ML estimates for materials that may not exist (not simulated directly):

[ML-DFT (r2SCAN)] amorphous Al56K44 (at.%) (remark: a learned potential made the glass): mass per unit volume = 2.4 g/cm³
[ML-r²SCAN+rVV10] amorphous ZnO–HfO2 (81 mol% ZnO, 19 mol% HfO2) (remark: a learned potential made the glass): mass per unit volume = 6.5 g/cm³
[ML-r²SCAN+rVV10] amorphous Al2O3–WO3–SiO2 (63.9 mol% Al2O3, 24.6 mol% WO3, 11.5 mol% SiO2) (remark: a learned potential made the glass): mass per unit volume = 4.0 g/cm³
[ML-r²SCAN+rVV10] amorphous Hf0.59La0.41O0.38N0.94 (remark: a learned potential made the glass): mass per unit volume = 8.3 g/cm³
[ML-r²SCAN+rVV10] amorphous In2O3–MgO–Ga2O3–SnO2 (30.4 mol% In2O3, 49.3 mol% MgO, 14.5 mol% Ga2O3, 5.8 mol% SnO2) (remark: a learned potential made the glass): mass per unit volume = 5.5 g/cm³
[ML-DFT (r2SCAN)] amorphous Ba50Ti20Ta20Te10 (remark: a learned potential made the glass): mass per unit volume = 5.5 g/cm³
[ML-r²SCAN+rVV10] amorphous Y15Te48S37 (at.%) (remark: a learned potential made the glass): mass per unit volume = 4.8 g/cm³
[ML-r²SCAN+rVV10] amorphous Al45Si26B17Zr12 oxynitride with 45% N (remark: a learned potential made the glass): mass per unit volume = 3.2 g/cm³
[ML-r²SCAN+rVV10] amorphous Ge27Sb17Te43Se13 (remark: a learned potential made the glass): mass per unit volume = 5.5 g/cm³
[ML-r²SCAN+rVV10] amorphous Ag26Te13Se61 (at.%) (remark: a learned potential made the glass): mass per unit volume = 6.0 g/cm³
[ML-r²SCAN+rVV10] amorphous Hf36Zr33La31 oxide (remark: a learned potential made the glass): mass per unit volume = 7.1 g/cm³
[ML-r²SCAN+rVV10] amorphous Ti63Si19Zr18 oxide (remark: a learned potential made the glass): mass per unit volume = 3.9 g/cm³
[ML-r²SCAN+rVV10] amorphous Al19Se78Te3 (remark: a learned potential made the glass): mass per unit volume = 4.1 g/cm³
[ML-r²SCAN+rVV10] amorphous Zr34Ba32Bi18Sc16 oxide (remark: a learned potential made the glass): mass per unit volume = 5.7 g/cm³
[ML-r²SCAN+rVV10] amorphous Ge12As23Te9S56 (at.%) (remark: a learned potential made the glass): mass per unit volume = 3.3 g/cm³
[ML-r²SCAN+rVV10] amorphous Al89Hf6Si5 oxynitride with 50% N (remark: a learned potential made the glass): mass per unit volume = 3.7 g/cm³